Please note that all values here are machine-learned estimates of the indicated method's results, not actual calculations or measurements. Some random noise has been added.

ML-HSE06 hybrid DFT predicts the complex binding energy (neutral pair from neutral constituents, energy released on pairing) for Bi on Ga's site next to interstitial Na in CuAu-I ordered InGaAs2 (P-4m2, an ordered alloy) to be 0.78 eV.
The ML-HSE06 hybrid DFT prediction for the complex binding energy for neutral pair from neutral constituents (positive means attraction) of a Pt interstitial defect next to a Ca dopant on a Ge site in quartz-type germanium(IV) oxide is about 7.4 eV.
The ML-HSE06 hybrid DFT value of the complex binding energy (neutral defects, positive = bound) for Zn on Sn's site next to interstitial vanadium in alpha-SnO (P4/nmm) is 0.9 eV.
For the binding energy of the complex for neutral defects (energy released on pairing) of a defect pair of As incorporated on the O sublattice and Si incorporated on the Sn sublattice in rutile SnO2, ML-HSE06 hybrid DFT yields 1.40 eV.
In ML-HSE06 hybrid DFT, the pair binding energy (positive if bound) for neutral pair from neutral constituents associated with As on Zn's site next to interstitial Pd in zinc-blende ZnSe (F-43m) is 1.8 eV.
With exchange and correlation described by ML-HSE06 hybrid DFT, the binding energy of the complex for neutral defects (positive = bound) for S on O's site next to interstitial F in monoclinic HfO2 (P21/c) is about 0.78 eV.
Result for As_{O}-Cr_{Cu} in Cu2O (Pn-3m), ML-HSE06 hybrid DFT level, binding energy for neutral defects (> 0 is attractive): 1.3 eV.
Next is Ba on Be's site next to H on O's site in wurtzite BeO (P63mc), where ML-HSE06 hybrid DFT puts the binding energy (positive if they attract) (between neutral defects) at 1.6 eV.
[ML-HSE06 hybrid DFT] The binding energy (positive if they attract) (between neutral defects) for the Au_i–Li_i complex in zinc-blende ZnSe is 1.8 eV.
What does ML-HSE06 hybrid DFT give for the association energy (neutral defects, isolated defects minus complex) of Co on Y's site next to interstitial vanadium in cubic Y2O3 (Ia-3)? about 4.2 eV.
In this work, the complex binding energy for neutral defects (positive = bound) for F on S's site next to interstitial Ni in zinc-blende ZnS (F-43m) at the ML-HSE06 hybrid DFT level is 0.6 eV.
The predicted binding energy of the complex (energy cost of separating the pair) for neutral defects for interstitial Au next to interstitial Mn in hexagonal La2O3 (P-3m1), using ML-HSE06 hybrid DFT, is about 3.4 eV.
The association energy (isolated defects minus complex) for neutral pair from neutral constituents that ML-HSE06 hybrid DFT assigns to a defect pair of Al-site La and the Hf interstitial (La_Al–Hf_i) in aluminium arsenide is 1.02 eV.
